Estimated by a model fitted to DFT

ML-r2SCAN+rVV10 run on Im-3m Li(100) on Pnma BaBr2(100) (remark: this method failed a lab check: work of separation) finished: W_sep = 0.42 J m⁻²